Surrogate-model predictions

1. zircon-type ZrSiO4, B_Si substitution next to titanium on the silicon site: ML-predicted HSE06 energy gain upon B_Si(0) + Ti_Si(0) → B_Si–Ti_Si(0) 0.25 eV
2. wurtzite GaN, single Ta atom replacing Ga and the Mn_Ga substitutional defect side by side: estimated HSE06 energy lowering upon pairing, Mn_Ga(-1) + Ta_Ga(+2) → Mn_Ga–Ta_Ga(+1) 1.19 eV
3. α-quartz SiO2, single As atom replacing Si in the first coordination shell of As substituting for O: ML-predicted HSE06 (remark: shallow levels aren't counted) +2/+1 ionization level above the VBM 1.43 eV
4. diamond-cubic carbon, migration of the vanadium interstitial, doubly positive: ML-predicted HSE06 hybrid DFT migration barrier 2.36 eV
5. hexagonal BN, C_B-W_B pair: estimated HSE06 complex binding energy, C_B(-1) + W_B(-1) → C_B–W_B(-2) 1.24 eV
6. monoclinic HfO2, interstitial N atom and N substituting for O on neighbouring sites: surrogate HSE06 binding energy (positive if they attract) (N_O(+4) + N_i(+2) → N_O–N_i(+6)) -0.49 eV
7. α-Al2O3, C_Al-Fe_Al pair: ML-estimated HSE06 (remark: shallow levels aren't counted) transition level above valence band (-2/-4) 6.31 eV
8. c-In2O3, interstitial O atom paired with Y at a site normally held by In at nearest-neighbour distance: estimated HSE06 (remark: shallow levels aren't counted) energy of the +2/+1 transition above the valence band top 0.67 eV
9. rutile SnO2, nearest-neighbour configuration of substitutional In on the Sn site and Ca substituting for Sn: ML-estimated HSE06 fixed-charge binding energy (q = -2) -0.05 eV
10. sinoite (Si2N2O), Li_Si substitution paired with substitutional S on the O sublattice: estimated HSE06 (remark: shallow levels aren't counted) +3/+2 thermodynamic level (from VBM) 0.81 eV
11. HfZrO4 (space group Pc), Be-on-Zr substitution paired with a single Ge atom replacing Hf at nearest-neighbour distance, an ordered alloy: surrogate HSE06 complex binding energy for total charge -4 -0.06 eV
12. β-Si3N4, one Sn atom in place of a host Si atom next to a vacancy on the Si sublattice: ML-estimated HSE06 binding energy (positive if they attract) (Fermi level at the valence band's top) 1.29 eV
13. monoclinic Ga2O3, Mn_Ga-Ga_i complex: ML-predicted HSE06 binding energy with the Fermi level at the host's own trapped hole's level -0.93 eV
14. monoclinic ZrO2, Ga substituting for Zr immediately neighbouring the In_Zr substitutional defect: ML-estimated HSE06 (remark: shallow levels aren't counted) E(+1/0) − E_VBM 0.42 eV
15. anatase TiO2, interstitial Na paired with an O interstitial: surrogate HSE06 (remark: shallow levels aren't counted) +1/-1 transition level relative to the CBM (downward) 0.97 eV
16. Si (space group Fd-3m), interstitial W atoms in the 0 charge state, diamond-cubic: ML-predicted HSE06 diffusion barrier 2.24 eV